Calculated results with some random noise added

Q: What does approximate hybrid DFT (HSE06) give for Ca_Hf-N_O in monoclinic hafnium oxide?
A: The triple donor level (+3/+2) above Ev is 0.97 eV.

Q: What does approximate hybrid DFT (HSE06) give for N on C's site next to Si on C's site in C in Fd-3m?
A: The donor level (+1/0) above Ev is 3.39 eV.

Task: estimate the approximate hybrid DFT (HSE06) result for Cl_S-Ta_Mo in molybdenite (molybdenum disulfide) in P6_3/mmc.
Answer: acceptor level (0/-1) above Ev 0.85 eV

Task: estimate the approximate hybrid DFT (HSE06) result for Ga on Al's site next to Y on Al's site in alpha-Al2O3 in R-3c.
Answer: transition level (0/-2) above Ev 6.86 eV

Q: What does approximate hybrid DFT (HSE06) give for Hf_Al-v_O in rhombohedral lanthanum aluminate in R-3c?
A: The donor level (+1/0) above Ev is 5.68 eV.

Task: estimate the approximate hybrid DFT (HSE06) result for Ca_Y-v_O in cubic yttrium oxide.
Answer: donor level (+1/0) above Ev 2.99 eV

Q: What does approximate hybrid DFT (HSE06) give for P_Si-Ti_Hf in hafnon (hafnium silicate) (remark: P_Si–Ti_Hf(-5) may not be converged)?
A: The transition level (-3/-5) above Ev is 6.66 eV.

Task: estimate the approximate hybrid DFT (HSE06) result for an O_P center in cubic gallium phosphide.
Answer: donor level (+1/0) above Ev 1.59 eV

Q: What does approximate hybrid DFT (HSE06) give for B_Mg-Ti_Mg in MgO (magnesium oxide) in Fm-3m (remark: B_Mg–Ti_Mg can rearrange into a lower defect)?
A: The acceptor level (0/-1) above Ev is 6.25 eV.

Q: What does approximate hybrid DFT (HSE06) give for In_Ga-P_N in wurtzite gallium nitride in P6_3mc?
A: The double donor level (+2/+1) above Ev is -0.32 eV.

Q: What does approximate hybrid DFT (HSE06) give for B on Be's site in wurtzite BeO in P63mc?
A: The transition level (-1/-3) above Ev is 8.12 eV.

Task: estimate the approximate hybrid DFT (HSE06) result for B_N-O_N in h-boron nitride in P6_3/mmc.
Answer: donor level (+1/0) above Ev 2.03 eV

Task: estimate the approximate hybrid DFT (HSE06) result for Zr_Sc-v_Sc in cubic scandium oxide (remark: the host may rearrange around Zr_Sc–v_Sc(+2); the host may rearrange around Zr_Sc–v_Sc(+1)).
Answer: double donor level (+2/+1) above Ev 0.74 eV

Task: estimate the approximate hybrid DFT (HSE06) result for S_O-H_i in monoclinic gallium oxide (remark: at or just beyond a band edge in HSE06).
Answer: transition level (+1/-1) above Ev 4.38 eV

Q: What does approximate hybrid DFT (HSE06) give for As on Ga's site next to Sn on Ga's site in zinc-blende GaAs in F-43m?
A: The donor level (+1/0) above Ev is 1.31 eV.

Task: estimate the approximate hybrid DFT (HSE06) result for Sn on Ga's site next to W on In's site in InGaZnO4 in P2/m (an ordered alloy) (remark: Sn_Ga–W_In(+3) can rearrange into a lower defect; Sn_Ga–W_In(+2) can rearrange into a lower defect).
Answer: triple donor level (+3/+2) above Ev 2.37 eV

Task: estimate the approximate hybrid DFT (HSE06) result for P_Ge-v_Ge in germanium-I.
Answer: double acceptor level (-1/-2) above Ev -0.41 eV